Rough figures, taken from calculations and perturbed at random

Calculations on a complex of a Cl_O substitution and a Sr atom occupying a Zr site in monoclinic ZrO2 with approximate HSE06 yield a +4/+3 thermodynamic level (from VBM) of 0.78 eV.
With approximate HSE06, we obtain for a complex of Al on the Ge sublattice and the Y-on-Ge substitution at nearest-neighbour separation in quartz-type GeO2 (remark: Al_Ge–Y_Ge can rearrange into a lower defect; the host may rearrange around Al_Ge–Y_Ge(+2)) an energy of the +2/0 transition above the valence band top of 0.4 eV.
With approximate HSE06, we obtain for Hf substituting for Si next to a vacant Si site in α-quartz SiO2 (P3221) (remark: the host may rearrange around Hf_Si–v_Si(-1); Hf_Si–v_Si can rearrange into a lower defect) a binding energy (positive if they attract) (Hf_Si(0) + v_Si(-1) → Hf_Si–v_Si(-1)) of 4.44 eV.
With approximate HSE06, we obtain for Li at a Ga site in wurtzite GaN a position of the +1/0 level above the VBM of -0.18 eV.
With approximate HSE06, we obtain for Al occupying one Hf site and N at a site normally held by O on neighbouring sites in HfZrO4 (Pc) (an ordered alloy) (remark: the host may rearrange around Al_Hf–N_O(+6); Al_Hf–N_O(+6) may not be converged; the host may rearrange around Al_Hf(+1); the host may rearrange around N_O(+5); N_O(+5) may not be converged) a reaction energy gain for Al_Hf(+1) + N_O(+5) → Al_Hf–N_O(+6) of 3.79 eV.
Calculations on B at a site normally held by Si paired with an extra C atom between lattice sites at nearest-neighbour distance in diamond cubic Si (Fd-3m) with approximate HSE06 yield a binding energy (positive if they attract) (B_Si(-1) + C_i(+1) → B_Si–C_i(0)) of 1.61 eV.
With approximate HSE06, we obtain for Hf on the In site next to Sn in place of one Ga atom in crystalline InGaZnO4, with Ga and Zn ordered in rows (remark: Hf_In–Sn_Ga(+2) can rearrange into a lower defect) an energy released by the reaction Hf_In(+1) + Sn_Ga(+1) → Hf_In–Sn_Ga(+2) of -0.58 eV.
Calculations on a Si_In substitution paired with substitutional zinc on the indium sublattice in bixbyite In2O3 with approximate HSE06 (remark: the host may rearrange around Si_In–Zn_In(+2); the host may rearrange around Zn_In(+1)) yield a stabilization energy of the pair in Si_In(+1) + Zn_In(+1) → Si_In–Zn_In(+2) of 0.68 eV.